A fitted model's guesses for possibly hypothetical materials (not first-principles results).

| compound | space group | functional | remark | highest zone-center phonon frequency [cm⁻¹] |
|---|---|---|---|---|
| Ge1 Mg1 P2 Sr1 | P2_1 | ML-r2SCAN+rVV10 | without LO-TO splitting | 377 |
| In8 O19 Ra8 | Cm | ML-r²SCAN | without LO-TO splitting | 653 |
| K1 O6 Sr1 Ta1 Ti1 | P4mm | ML-HSE | without LO-TO splitting | 879 |
| Mg1 Na2 S3 Se1 Si1 | Cm | ML-r²SCAN | without LO-TO splitting | 520 |